| compound | space group | case | functional | remark | result |
|---|---|---|---|---|---|
| amorphous Zn0.54Ge0.22In0.18Te0.06Ox | - | - | ML-r2SCAN+rVV10 | a learned potential made the glass | density ρ 5.57 g/cc |
| rhombohedral MgCu3 (02-21) surface | R-3m, rhombohedral | - | ML-r2SCAN+rVV10 | - | surface energy γ 1.62 J/m2 |
| rhombohedral Pb3LaRhTi3O12 | R3, rhombohedral | - | ML-DFT-r2SCAN | - | static dielectric constant κ 91 |
| ZnZr(BiO3)2 | R-3 | - | ML-DFT-r2SCAN | - | direction-averaged phonon thermal conductivity of the isotopically pure crystal at 300 K from the Boltzmann transport equation with r2SCAN 1.64 W/(m K) |
| β-Al1.25In0.25Ga0.5O3/β-(Al0.625Ga0.375)2O3 grown on β-AlGaO3(001) | - | - | an ML model of a dielectric-dependent hybrid + SOC | this method failed a lab check | barrier height for electrons going from β-Al1.25In0.25Ga0.5O3 to β-Al1.25Ga0.75O3 0.54 eV |
| tetragonal CuAl3P2Se2 | P-4m2, tetragonal | Fe incorporated on the Cu sublattice, in the growth that favours it most | ML-r2SCAN with HSE06 band edges | further charges may be stable | defect formation energy at mid-gap 0.76 eV |
| trigonal CaAl2Hf2O8 | P-3, trigonal | - | ML-DFT-r2SCAN | - | static dielectric constant κ 9.4 |
| amorphous silicon yttrium strontium oxynitride (Si0.51Y0.26Sr0.23O0.854N0.524) | - | - | ML-DFT-r2SCAN | a learned potential made the glass | formation energy -2.52 eV/atom |
| orthorhombic CaCuHgSiS4 (100) surface | Pna21, orthorhombic | - | ML-RPBE | - | H adsorption energy (RPBE) 0.56 eV |
| amorphous SiO2/HfO2 with a mixed-oxide dipole layer (75% Cs, 25% Rb) | - | - | ML-DFT-r2SCAN | a learned potential made the glass; this method failed a lab check; the HfO2 is largely crystalline | Vth change -2.193 V |
| amorphous Si80Ca20 oxynitride with 56% N | - | - | ML-r2SCAN with HSE06's shift | a learned potential made the glass; this method failed a lab check | estimated Tauc-plot optical bandgap 5.02 eV |
| Hf2Pd in contact with ZnS(110) | - | - | ML-r2SCAN with HSE06 band edges | this method failed a lab check | n-type Schottky barrier 1.00 eV |
| K3V3P6S23 | C2 | Si on V's site | an ML model of the study of a defect (r2SCAN+rVV10, against HSE06's band edges) | further charges may be stable | defect formation energy E_f (EF at midgap, most favorable chemical potentials) 1.18 eV |
| monoclinic Sr10Ca3Al6TeP14 | P21, monoclinic | Ge incorporated on the Al sublattice | ML-r2SCAN+rVV10 with HSE06 band edges | further charges may be stable | (+1/0) charge transition level above the VBM 1.50 eV |
| tetragonal Sc2NbOs4PtB2 | P4/mbm, tetragonal | - | ML-DFT-r2SCAN | - | shear modulus 140 GPa |
| amorphous Si19Se49Te32 | - | - | ML-r2SCAN+D3 | a learned potential made the glass | estimated band gap excluding tail states 1.44 eV |
| tetragonal AgAlS2 | I-42d, tetragonal | N incorporated on the S sublattice | ML-r2SCAN with HSE06 band edges | further charges may be stable | (0/−1) charge transition level above the VBM 0.88 eV |
| hexagonal Mg3TaRu5Pt2 | P-62m, hexagonal | - | ML-DFT-PBEsol | - | resistivity ρ at 300 K 31.9 μΩ-cm |
| β-W | - | dilute Ni solute | ML-DFT-r2SCAN | - | ΔH_sol (elemental solute reference) 0.68 eV |
| crystalline Lu3ZrN4 on amorphous ZrO2 | - | - | ML-DFT-r2SCAN | a learned potential made the glass; this method failed a lab check | effective work function 3.49 eV |
| amorphous Ti0.79La0.15Al0.06Ox | - | - | ML-r2SCAN+rVV10 | a learned potential made the glass | formation energy -3.41 eV/atom |
| film of PtCoO2(01-12) on Sm2O2Se(01-11) | - | - | ML-r2SCAN+rVV10 with HSE06 band edges | this method failed a lab check; 4f levels left out | n-type Schottky barrier 1.88 eV |
| amorphous Zr0.64La0.29Ti0.07Ox | - | - | ML-r2SCAN with HSE06's shift | a learned potential made the glass; this method failed a lab check | estimated Tauc-plot optical bandgap 4.80 eV |
| Na2PdH2F8 | P3 | - | ML-DFT-r2SCAN | - | ΔEf -2.07 eV/atom |
| ZrMo2 on 4H-SiC(000-1) | - | - | ML-r2SCAN with HSE06 band edges | this method failed a lab check | n-type Schottky barrier 1.63 eV |
| orthorhombic Ag2CdSnTe2O2 (001) surface | Fmm2, orthorhombic | - | ML-r2SCAN+rVV10 | - | surface energy γ 0.41 J/m2 |
| amorphous B0.5Ta0.31Hf0.19Ox | - | - | ML-DFT-r2SCAN | a learned potential made the glass | static dielectric constant ε0 10.1 |
| Au(110)/1L-antimonene junction | - | - | ML-r2SCAN+rVV10 | - | unrelaxed separation energy per unit area 1.13 J/m2 |
| monoclinic Li4AlNbO6 (21-1) surface | C2, monoclinic | - | ML-DFT-r2SCAN | - | surface energy γ 1.03 J/m2 |
| RhSn in contact with ZnO(0001) | - | - | ML-r2SCAN with HSE06 band edges | this method failed a lab check | n-type Schottky barrier -0.22 eV |
| triclinic Sr2ScWO6 (013) surface | P-1, triclinic | from the bulk band edges | ML-DFT-HSE06 | - | VBM depth below vacuum 3.86 eV |
| triclinic C15H14N2OS | P-1, triclinic | - | ML-r2SCAN+rVV10 | - | B0 12.5 GPa |